Estimated by a model fitted to DFT

formula  functional  remark  result
C2/m Sr2Ru3O10(10-1) on Pm-3m SrTiO3(110)  surrogate r²SCAN+rVV10  this method failed a lab check: work of separation  ideal work of separation (W_sep) 1.8 J/m2
Ca(111) on Si-ended Mo3Si(110) (A15 structure)  surrogate r²SCAN+rVV10  this method has passed no lab check, and failed one on pairs that react  separation work 2.41 J/m2
Sb(0001) (R-3m)/Zr5Al3C(0001) (P63/mcm)  surrogate r²SCAN+rVV10  -  ideal work of separation (W_sep) 1.95 J/m2
TaSi2(0001) (P6422)/CaCd2Sb2(10-11) (P-3m1)  surrogate r²SCAN+rVV10  this method failed a lab check: work of separation  ideal work of separation (W_sep) 1.53 J/m2
Fm-3m LaTe(100) on Cmcm CaSO4(010)  surrogate r²SCAN+rVV10  this method failed a lab check: work of separation  ideal work of separation (W_sep) 0.38 J/m2
Ti3AlC(100) (Pm-3m)/NbP(001) (I41md)  surrogate r²SCAN+rVV10  -  ideal work of separation (W_sep) 4.03 J/m2
PtTe2(0001) (P-3m1)/TiAl3(101) (I4/mmm)  surrogate r²SCAN+rVV10  -  ideal work of separation (W_sep) 1.51 J/m2
CoAl(110) on B-ended NbB2(0001) (aluminium diboride structure)  surrogate r²SCAN+rVV10  this method has passed no lab check, and failed one on pairs that react  separation work 4.02 J/m2
Ta2C(01-11) (P-3m1)/Fe4N(111) (Pm-3m)  surrogate r²SCAN+rVV10  -  ideal work of separation (W_sep) 4.55 J/m2
Ga(100) (Cmce)/YB12(111) (Fm-3m)  surrogate r²SCAN+rVV10  -  ideal work of separation (W_sep) 2.69 J/m2
Nb2GaC(0001) (P63/mmc)/Ti5Se4(110) (I4/m)  surrogate r²SCAN+rVV10  -  ideal work of separation (W_sep) 2.42 J/m2
LaCuO2(01-12) (R-3m)/ScAlN2(100) (Pmc21) [wurtzite (11-20)]  surrogate r²SCAN+rVV10  -  ideal work of separation (W_sep) 1.4 J/m2
Pnnm Zr2Se(100) on Fm-3m Co2FeGa(111)  surrogate r²SCAN+rVV10  -  ideal work of separation (W_sep) 3.04 J/m2
P-4m2 HgCdTe2(100) [zincblende (110)] on R-3m CaCN2(01-12)  surrogate r²SCAN+rVV10  -  ideal work of separation (W_sep) 0.33 J/m2
HoTl(110) (Pm-3m)/Ra(110) (Im-3m)  surrogate r²SCAN+rVV10  -  ideal work of separation (W_sep) 1.32 J/m2
Ta2Ni(110) (I4/mcm)/ScPO4(110) (I41/amd)  surrogate r²SCAN+rVV10  this method failed a lab check: work of separation  ideal work of separation (W_sep) 1.67 J/m2
Pm-3m PrCd(100) on I4/mcm CuAl2(211)  surrogate r²SCAN+rVV10  -  ideal work of separation (W_sep) 2.45 J/m2
SrGa4(103) (I4/mmm)/SrMg(100) (Pm-3m)  surrogate r²SCAN+rVV10  -  ideal work of separation (W_sep) 1.56 J/m2
P63mc AlN(10-10) on P-3m1 Sm2O2Se(01-11)  surrogate r²SCAN+rVV10  -  ideal work of separation (W_sep) 1.43 J/m2
ZrAl3(101) (I4/mmm)/Pd(110) (Fm-3m)  surrogate r²SCAN+rVV10  -  ideal work of separation (W_sep) 5.18 J/m2
C(0001) (P63/mmc)/Sc2O2S(0001) (P63/mmc)  surrogate r²SCAN+rVV10  this method failed a lab check: work of separation  ideal work of separation (W_sep) 0.31 J/m2
Pb(100) (Fm-3m)/HfO2(110) (Fm-3m)  surrogate r²SCAN+rVV10  this method failed a lab check: work of separation  ideal work of separation (W_sep) 0.64 J/m2
Y2C(0001) (R-3m)/MoTe2(001) (P21/m)  surrogate r²SCAN+rVV10  -  ideal work of separation (W_sep) 2.28 J/m2
B-terminated ReB2(0001) (rhenium diboride structure)/Pd(111) interface  surrogate r²SCAN+rVV10  this method has passed no lab check, and failed one on pairs that react  separation work 3.48 J/m2
Co2MnAl(110) (Fm-3m)/ZnAl2S4(110) (Fd-3m)  surrogate r²SCAN+rVV10  this method failed a lab check: work of separation  ideal work of separation (W_sep) 1.42 J/m2
MoN(10-10) (P63mc)/FePt(100) (P4/mmm)  surrogate r²SCAN+rVV10  -  ideal work of separation (W_sep) 3.96 J/m2
OsB2(110) (ruthenium diboride structure)/Fe(110) interface  surrogate r²SCAN+rVV10  this method has passed no lab check, and failed one on pairs that react  separation work 4.54 J/m2
FeNi(001) (P4/mmm)/YNi2(111) (Fd-3m)  surrogate r²SCAN+rVV10  -  ideal work of separation (W_sep) 3.11 J/m2
Nb3Ge(100) (Pm-3n)/NdCd(100) (Pm-3m)  surrogate r²SCAN+rVV10  -  ideal work of separation (W_sep) 2.92 J/m2
LaMg3(100) (Fm-3m)/YRh2(100) (Fd-3m)  surrogate r²SCAN+rVV10  -  ideal work of separation (W_sep) 3.33 J/m2
V(110) (Im-3m)/MnIr(110) (P4/mmm)  surrogate r²SCAN+rVV10  -  ideal work of separation (W_sep) 5.5 J/m2
Ni5Ge3(110) (C2)/MoO2(100) (P42/mnm)  surrogate r²SCAN+rVV10  -  ideal work of separation (W_sep) 1.14 J/m2